Values estimated by a neural network for real and hypothetical materials (not simulated directly):

We ran ML-DFT-r2SCAN on Zn7BeTeSe7 [R3m] and found that its electron effective mass along c is 0.155 m_0.
We ran ML-r²SCAN+U on Ba₂PuZrO₆ [C2/m] and found that its electron effective mass along c is 8.9 m_0.
When NaRbUS₃ [Cmcm] is calculated with ML-DFT-r2SCAN, the electron effective mass along c is 3.6 m_0.
When HAsF4 [P-6m2] is calculated with ML-r²SCAN+U, the electron effective mass along c is 1.69 m_0.
We ran ML-r²SCAN+rVV10 on CuZn₂GaS₄ [I4̄2m] and found that its electron effective mass along c is 0.207 m_0.
We ran ML-r²SCAN+rVV10 on NaBrI2 [R-3m] and found that its electron effective mass along c is 0.194 m_0.
When BaSr₂Hf₂O₇ [I4/mmm] is calculated with ML-DFT-r2SCAN, the electron effective mass along c is 1.90 m_0.
We ran ML-DFT-r2SCAN on LaAgNiF₆ [P4₂nm] and found that its electron effective mass along c is 0.72 m_0.
When ordered CaTe₀.₈S₀.₂ [Immm] is calculated with ML-r²SCAN+rVV10, the electron effective mass along c is 0.48 m_0.
We ran ML-r²SCAN+U on NaFeF₄ (sodium tetrafluoroferrate(III)) [Cmcm] and found that its electron effective mass along c is 27.7 m_0.
We ran ML-DFT-r2SCAN on Li₅Tm₄Si₄O₁₆F [I4̄] and found that its electron effective mass along c is 0.57 m_0.
We ran ML-DFT-r2SCAN on ZrSn5S2O16 [P-1] and found that its electron effective mass along c is 1.31 m_0.
We ran ML-r²SCAN+rVV10 on LiO [I4/mcm] and found that its electron effective mass along c is 0.73 m_0.
We ran ML-DFT-r2SCAN on Sr₂AcLuO₅ [I4/mcm] and found that its electron effective mass along c is 0.61 m_0.
When PbCrPuO6 [P-31c] is calculated with ML-DFT-r2SCAN, the electron effective mass along c is 11.6 m_0.
We ran ML-r²SCAN+U+rVV10 on MnGe₃Cl₈ [R3̄m] and found that its electron effective mass along c is 2.61 m_0.
We ran ML-DFT-r2SCAN on ordered Cs₀.₇₅Na₀.₂₅O₂ [I4̄2m] and found that its electron effective mass along c is 17.5 m_0.
We ran ML-r²SCAN+rVV10 on Se6H4Cl2O [P21/c] and found that its electron effective mass along c is 1.57 m_0.
When K9Na3Sr9Ca3Al4Sb16 [I4/m] is calculated with ML-r²SCAN+rVV10, the electron effective mass along c is 0.46 m_0.
We ran ML-DFT-r2SCAN on InTaGe₂O₈ [I4̄m2] and found that its electron effective mass along c is 0.58 m_0.
We ran ML-r²SCAN+rVV10 on C₇H₈BrNOZn [P2₁2₁2₁] and found that its electron effective mass along c is 5.8 m_0.
We ran ML-DFT-r2SCAN on SrZnN₁₄ [Pnma] and found that its electron effective mass along c is 5.1 m_0.
We ran ML-DFT-r2SCAN on CaSi(PO₄)₂ [C2/m] and found that its electron effective mass along c is 0.62 m_0.
We ran ML-DFT-r2SCAN on SrCa7Be2O10 [P21/c] and found that its electron effective mass along c is 0.73 m_0.
We ran ML-DFT-r2SCAN on MgBeSe2 [R-3m] and found that its electron effective mass along c is 0.41 m_0.
When Ca2AgN [R-3m] is calculated with ML-r²SCAN+rVV10, the electron effective mass along c is 0.66 m_0.
We ran ML-r²SCAN+rVV10 on SrMg₂P₂ [Fddd] and found that its electron effective mass along c is 0.65 m_0.
We ran ML-DFT-r2SCAN on BaZn₁₀Se₈S₃ [P4̄] and found that its electron effective mass along c is 0.195 m_0.
We ran ML-r²SCAN+rVV10 on CsLa₂LuBeBi₂Se₉ [C2/m] and found that its electron effective mass along c is 1.38 m_0.
When SrNbF₇ [Cc] is calculated with ML-DFT-r2SCAN, the electron effective mass along c is 11.7 m_0.
When ordered FeSe₁.₅S₀.₅ [P2₁] is calculated with ML-r²SCAN+rVV10, the electron effective mass along c is 1.48 m_0.
When PbTiO4 [P4] is calculated with ML-DFT-r2SCAN, the electron effective mass along c is 0.51 m_0.